Q: What does ML-HSE06 hybrid DFT give for the (110) surface of Ba4OS3 (Pmn21) (from the bulk band edges)?
A: The ionization potential is 4.76 eV.

Q: What does ML-r²SCAN+U give for the FeTaO4(110) surface (#65) (from the bulk band edges)?
A: The ionization potential is 7.75 eV.

Q: What does ML-r2SCAN meta-GGA give for the TiSnO4(031) surface (#60) (from the bulk band edges)?
A: The ionization potential is 7.91 eV.

Task: estimate the ML-HSE06 hybrid DFT result for the Fe2(SO3)3(010) surface (#42) (from the bulk band edges).
Answer: ionization potential 7.21 eV

Task: estimate the ML-HSE06 hybrid DFT result for the RaZnTa2O7(011) surface (#71) (from the bulk band edges).
Answer: ionization potential 7.02 eV

Q: What does ML-r2SCAN meta-GGA give for the KH3F4(01-12) surface (#167) (from the bulk band edges)?
A: The ionization potential is 9.17 eV.

Task: estimate the ML-r2SCAN meta-GGA result for the (010) surface of Er2Ge2O7 (C2/m) (from the bulk band edges) (remark: 4f levels left out).
Answer: ionization potential 6.29 eV

Q: What does ML-HSE06 hybrid DFT give for the (110) surface of Ge2TeSe (Pmc21) (from the bulk band edges)?
A: The ionization potential is 4.71 eV.

Q: What does ML-HSE06 hybrid DFT give for the (10-14) surface of RhCoF6 (R-3) (from the bulk band edges)?
A: The ionization potential is 9.52 eV.

Q: What does ML-r2SCAN meta-GGA give for the Si5O4Se6(120) surface (#84) (from the bulk band edges)?
A: The ionization potential is 6.35 eV.

Task: estimate the ML-r2SCAN meta-GGA result for the BaZn(SiO3)F2(10-12) surface (#176) (from the bulk band edges).
Answer: ionization potential 7.66 eV

Q: What does ML-r2SCAN meta-GGA give for the Ca4Sb2O(107) surface (#139) (from the bulk band edges)?
A: The ionization potential is 3.24 eV.

Q: What does ML-HSE06 hybrid DFT give for the YAsO4(041) surface (#63) (from the bulk band edges)?
A: The ionization potential is 8.82 eV.

Task: estimate the ML-r²SCAN+U result for the Sr24TaV15O64(01-12) surface (#160) (from the bulk band edges).
Answer: ionization potential 6.36 eV

Task: estimate the ML-HSE06 hybrid DFT result for the Mg2Al2O5(10-2) surface (#2) (from the bulk band edges).
Answer: ionization potential 6.80 eV

Q: What does ML-r2SCAN meta-GGA give for the AgAuF4(001) surface (#70) (from the bulk band edges)?
A: The ionization potential is 7.23 eV.